compound	space group	system	theory	lattice thermal conductivity in 100 nm grains [W/(m K)]
BeSc2S4	Fd-3m	at 300 K	ML-r²SCAN+rVV10	5.6
SnDy2CoS5	I4/mcm	at 300 K	ML-DFT-r2SCAN	0.98
BeS2Zn	I-42d	evaluated at temperature T = 300 K	ML-DFT-r2SCAN	7.1
PrS6Sc3	P2_1/m	evaluated at temperature T = 300 K	ML-DFT-r2SCAN	2.46
AgErSeTe	P2_1	evaluated at temperature T = 300 K	ML-r²SCAN+rVV10	0.71
Ir2O5Ti	P2_1/c	evaluated at temperature T = 300 K	ML-DFT-r2SCAN	7.9
Br2CGd2	P-3	evaluated at temperature T = 300 K	ML-DFT-r2SCAN	2.52
calcium diazide	Fddd	evaluated at temperature T = 300 K	ML-DFT-r2SCAN	1.92